{"formula": "TlInAl2As4", "sg": "I-4", "case": "(001) surface, from the bulk band edges", "xc": "ML-r2SCAN", "ionization energy [eV]": 5.00}
{"formula": "Sc2O3 (110) (Ia-3) on GeTe (110) (Fm-3m)", "xc": "ML-r²SCAN+rVV10", "remark": "this method failed a lab check", "work of separation W_sep [J m⁻²]": 0.64}